Approximate values from a learned model for possibly hypothetical materials (not simulated directly)

When Y₂AuIn in No. 123 is calculated with ML-r²SCAN, the G is 31.4 GPa.
When Rb₃AsSe₃ in No. 15 is calculated with ML-r²SCAN+rVV10, the G is 7.4 GPa.
We ran ML-r²SCAN on BaCa₄Zn₂ in No. 65 and found that its G is 9.8 GPa.
We ran ML-r²SCAN on Ca₄SiTe₂ in No. 122 and found that its G is 23.8 GPa.
When HfTaAl₂P₂C₃ in No. 4 is calculated with ML-r²SCAN+rVV10, the G is 120 GPa.
When As2O5 in P41212 is calculated with ML-r²SCAN, the G is 59 GPa.
We ran ML-r²SCAN on ScCuGa in No. 186 and found that its G is 64 GPa.
When Li2Sc2TiGa2Au4 in I4/mmm is calculated with ML-r²SCAN, the G is 38.2 GPa.
When Pd₃Zn₃Al₂ in No. 189 is calculated with ML-r²SCAN, the G is 54 GPa.
We ran ML-r²SCAN on YCrSiO5 in Pnma and found that its G is 86 GPa.
When Sr₆Sc₇Ga₇Ir₂Pd₉ in No. 87 is calculated with ML-r²SCAN, the G is 24.3 GPa.
When NiAg₂Zn₅ in No. 139 is calculated with ML-r²SCAN, the G is 34.3 GPa.